Surrogate-model predictions

Task: estimate the estimated r2SCAN+rVV10 result for Ni (111) on top of CaTiO3 (100) (remark: this method failed a lab check: a work of adhesion's change between two substrates).
Answer: work of separation 1.25 J m⁻²

Task: estimate the estimated r2SCAN+rVV10 result for the FePt (100) [P4/mmm]/Co2Si (101) [Pnma] interface.
Answer: work of separation 4.77 J m⁻²

Task: estimate the estimated r2SCAN+rVV10 result for P4/mmm TaRu(101) on Fm-3m Tl2PtCl6(100) (remark: this method failed a lab check: work of separation).
Answer: work of separation 0.92 J m⁻²

Task: estimate the estimated r2SCAN+rVV10 result for the ZrS (001) [P4/nmm]/MgCu2 (100) [Fd-3m] interface.
Answer: work of separation 1.26 J m⁻²

Task: estimate the estimated r2SCAN+rVV10 result for Sr (001) on top of CaWO4 (112) (remark: this method failed a lab check: a work of adhesion's change between two substrates).
Answer: work of separation 0.87 J m⁻²

Task: estimate the estimated r2SCAN+rVV10 result for Immm V3B4(001) on F-43m LuNiSb(110) (remark: this method failed a lab check: work of separation).
Answer: work of separation 3.04 J m⁻²

Q: What does estimated r2SCAN+rVV10 give for Ni (001) on top of CaCO3 (10−14) (remark: this method failed a lab check: a work of adhesion's change between two substrates)?
A: The work of separation is 0.93 J m⁻².

Task: estimate the estimated r2SCAN+rVV10 result for the Ta5N6 (0001) [P63/mcm]/Pd4Se (100) [P-421c] interface.
Answer: work of separation 3.64 J m⁻²

Task: estimate the estimated r2SCAN+rVV10 result for the Co2MnGa (100) [Fm-3m]/UO3 (100) [Pm-3m] interface (remark: this method failed a lab check: work of separation).
Answer: work of separation 2.19 J m⁻²

Q: What does estimated r2SCAN+rVV10 give for the Ti2AlC (0001) [P63/mmc]/PdSb2 (100) [Pa-3] interface?
A: The work of separation is 3.14 J m⁻².

Task: estimate the estimated r2SCAN+rVV10 result for the TmAu (110) [Pm-3m]/NaH (100) [Fm-3m] interface (remark: this method failed a lab check: work of separation).
Answer: work of separation 0.82 J m⁻²

Task: estimate the estimated r2SCAN+rVV10 result for the CaMg2Bi2 (0001) [P-3m1]/RhF3 (01-12) [R-3c] interface.
Answer: work of separation 2.25 J m⁻²

Q: What does estimated r2SCAN+rVV10 give for the TiSi (210) [Pnma]/TbVO4 (110) [I41/amd] interface (remark: this method failed a lab check: work of separation)?
A: The work of separation is 1.21 J m⁻².

Task: estimate the estimated r2SCAN+rVV10 result for the ScGe2 (010) [Cmcm]/SrAgP (0001) [P63/mmc] interface (remark: this method failed a lab check: work of separation).
Answer: work of separation 1.54 J m⁻²

Q: What does estimated r2SCAN+rVV10 give for R-3m Bi2GeTe4(0001) on F-43m BeSe(111)A?
A: The work of separation is 0.3 J m⁻².

Q: What does estimated r2SCAN+rVV10 give for the WTe2 (001) [Pmn21]/Ge (110) [Fd-3m] interface (remark: this method failed a lab check: work of separation)?
A: The work of separation is 0.44 J m⁻².

Task: estimate the estimated r2SCAN+rVV10 result for the TaTe4 (100) [P4/mcc]/CuInS2 (110) [I-42d] interface (remark: this method failed a lab check: work of separation).
Answer: work of separation 0.38 J m⁻²

Task: estimate the estimated r2SCAN+rVV10 result for the Mo3Si (110) [Pm-3n]/CrB (010) [Cmcm] interface.
Answer: work of separation 5.57 J m⁻²

Q: What does estimated r2SCAN+rVV10 give for the Ca (110) [Fm-3m]/NaCl (110) [Fm-3m] interface (remark: this method failed a lab check: work of separation)?
A: The work of separation is 0.75 J m⁻².

Q: What does estimated r2SCAN+rVV10 give for the ScB12 (100) [Fm-3m]/Hf3Ge2 (100) [P4/mbm] interface?
A: The work of separation is 4.36 J m⁻².

Task: estimate the estimated r2SCAN+rVV10 result for F-43m ZnS(111)B on Fm-3m Mg2Ge(111).
Answer: work of separation 1.29 J m⁻²

Task: estimate the estimated r2SCAN+rVV10 result for the Sn (101) [I41/amd]/Nb3Si2 (100) [P4/mbm] interface.
Answer: work of separation 2.66 J m⁻²

Task: estimate the estimated r2SCAN+rVV10 result for the LiGa (111) [Fd-3m]/Co2MnSi (110) [Fm-3m] interface.
Answer: work of separation 1.94 J m⁻²

Task: estimate the estimated r2SCAN+rVV10 result for the Ti3AlN (110) [Pm-3m]/Pt2Ge3 (201) [Pnma] interface.
Answer: work of separation 4.2 J m⁻²